Machine-learning estimates, not calculations

{"compound": "R-3m PtCoO2(0001) on P6422 TaSi2(0001)", "method": "ML-estimated r²SCAN+rVV10", "ideal work of separation [J/m^2]": 6.4}
{"compound": "RuAl(110)/TiO2(001) (brookite structure) stack", "method": "ML-estimated r²SCAN+rVV10", "remark": "this method failed a lab check: a work of adhesion's change between two substrates", "ideal work of separation [J/m^2]": 1.5}
{"compound": "film of tetragonal Cu2HgSiTe4(001) on orthorhombic LaYO3(100)", "method": "ML-estimated r²SCAN+rVV10", "ideal work of separation [J/m^2]": 0.8}
{"compound": "film of orthorhombic Sr2In2O5(100) on tetragonal CuAlSe2(101)", "method": "ML-estimated r²SCAN+rVV10", "ideal work of separation [J/m^2]": 2.5}